Rough figures, taken from calculations and perturbed at random.

With approximate DFT-r2SCAN, the impurity energy on the Ga sublattice in the fourth atomic plane of GaAs, referenced to the principal interfacial site for boron substituted for gallium or indium at the interface between In0.5Ga0.5P and the GaAs(001) substrate (1.56×10¹⁴ per cm²) is about 0.01 eV.
At the approximate DFT-r2SCAN level, the substitutional impurity energy on the gallium site in the bulk region of In0.25Ga0.75As, referenced to the principal interface site for Si in place of Ga or In at the interface of In0.25Ga0.75As on GaAs(001) (1.56×10¹⁴ per cm²) is 0.0 eV.
For the substitutional dopant energy in the sixth germanium atomic layer from the interface, referenced to the primary interface site for substitutional Tl on Ge or Si sites at the Si0.5Ge0.5/Ge(001) interface (1.55×10¹⁴ per cm²) (remark: the alloy is an ordered stand-in), the approximate DFT-r2SCAN value is about -0.03 eV.
Approximate DFT-HSE06 puts the substitutional impurity energy on the arsenic site in the bulk region of GaAs, referenced to the principal interface site for Te_As at the In0.25Ga0.75As/GaAs(001) interface (1.56×10¹⁴ per cm²) at about 0.07 eV.
Estimated ΔE vs. main interface site (Ge site, Ge interior) for Sb_Ge or Sb_Si at the Ge/Si(110) interface (1.59×10¹⁴ per cm²) (approximate DFT-r2SCAN): -0.02 eV.
For reference, the approximate DFT-r2SCAN energy at the substitutional site in the third Si atomic layer relative to the main interface site for gallium substituted for germanium or silicon at the interface of Si0.5Ge0.5 grown on Si(111) (1.95×10¹⁴ per cm²) (remark: the alloy is an ordered stand-in) is about 0.23 eV.
Evaluating the impurity energy on the Ga sublattice in the fourth atomic plane of GaAs, referenced to the principal interfacial site for silicon substituted for aluminum or gallium at the interface between AlAs and the GaAs(001) substrate (1.56×10¹⁴ per cm²) with approximate DFT-r2SCAN gives 0.06 eV.
The table lists the approximate DFT-HSE06 substitutional impurity energy on the silicon site in the bulk region of Si0.5Ge0.5, referenced to the principal interface site for thallium substituted for germanium or silicon at the interface of Si0.5Ge0.5 grown on Si(111) (1.95×10¹⁴ per cm²) (remark: the alloy is an ordered stand-in) as 0.03 eV.
The approximate DFT-r2SCAN energy change on moving the impurity from the main interface site to the Ga site in the second atomic layer of In0.25Ga0.75As for magnesium substituted for gallium or indium at the interface between In0.25Ga0.75As and the GaAs(001) substrate (1.56×10¹⁴ per cm²) is about 0.0 eV.
The predicted energy change on moving the impurity from the main interface site to the P site in the second atomic layer of InP for Te in place of As or P at the interface of In0.5Ga0.5As on InP(001) (1.43×10¹⁴ per cm²), using approximate DFT-HSE06, is about -0.04 eV.
Within approximate DFT-r2SCAN, the energy change on moving from the main interface site to an interstitial site in the interior of GaP for Cu as an interstitial at the interface of GaP on Si(001) (1.69×10¹⁴ per cm²) comes to about 0.7 eV.
According to approximate DFT-r2SCAN, the E_rel (substitutional, Ge atomic layer 2, main interface site = 0) for B in place of Ge at the interface of GaAs on Ge(001) (1.55×10¹⁴ per cm²) equals about -0.01 eV.
Question: For magnesium substituted for aluminum or gallium at the interface between Al0.5Ga0.5As and the GaAs(001) substrate (1.56×10¹⁴ per cm²), what is the site energy w.r.t. the main interface site (substituting for Ga, 1st Al0.5Ga0.5As atomic layer) in approximate DFT-HSE06? Answer: 0.00 eV.
Approximate DFT-HSE06 | Sb_Ge or Sb_Si at the Ge/Si(111) interface (1.95×10¹⁴ per cm²) | energy at the substitutional site in the third Si atomic layer relative to the main interface site | -0.02 eV
Question: For Zn in place of Al or Ga at the interface of AlN on GaN(0001) (2.85×10¹⁴ per cm²), what is the substitutional impurity energy on the gallium site in the bulk region of GaN, referenced to the principal interface site in approximate DFT-HSE06? Answer: 0.1 eV.
The table lists the approximate DFT-HSE06 energy of the interstitial configuration at the interface, measured from the primary interface site for the Cu interstitial at the interface between Si0.5Ge0.5 and the Ge(001) substrate (1.55×10¹⁴ per cm²) (remark: another sort of site lies lower; the alloy is an ordered stand-in) as about -0.04 eV.
Method: approximate DFT-r2SCAN; property: ΔE vs. main interface site (Ge site, Ge interior); structure: the Br interstitial at the interface between Ge and the Si(111) substrate (1.95×10¹⁴ per cm²) (remark: another sort of site lies lower); value: -0.58 eV.
The approximate DFT-HSE06 data give the energy of the interstitial configuration at the interface, measured from the primary interface site for In0.5Ga0.5P on GaAs(001) with Cl incorporated interstitially at the interface (1.56×10¹⁴ per cm²) as about 0.0 eV.
